Estimates, from a fitted model

Table. ML-estimated band gap [electron volts].
NaMg0.92Cd0.08As 1.28
Cs3AsW3O13 3.47
Nb2V6CuO21 1.85
C8H9B0.3N0.7 2.53
Sr2SmTaO6 4.44
Bi1.5Co0.5O3 1.91
Ba1.7La0.001Sn0.299O3 3.15
Zn2.8Cd0.2P2 1.31
In8S5.7Te9.3 1.20
RbCe2CuSe4 1.55
Li0.17Zn0.83Sn1.5Ga0.5C3 1.99
DyRhO3 1.81
Cs2Cd3Cu2Te5Se3 0.80
LaTl2S7P2 2.79
CuN2O4 2.68
Na2Ru(ClO3)6 2.86
C3H10As0.3P0.7I 4.40
Rb2Tl6PtSI10 1.57
Cr3As0.98S3P0.02 0.87
MgHo0.8Co1.2S4 1.16
Sr2GeTe4 0.93
Na2Pd0.95Cu0.05O3 1.44
KNa5Se3 (No. 136) 2.34
Zn0.47Hg0.53Se 0.76
SmNbCu2O6 2.16
Eu2InBiSe5 1.25
Ba3Gd2(VS4)4 1.73
Y0.95Nd0.05O0.7H1.6 2.80
NaCs2NbTe4 1.69
ScPd0.08Cu0.92Ca0.01O2 3.62
Sr3CuOsS6 0.88
Co0.83Ni0.17TiO3 2.21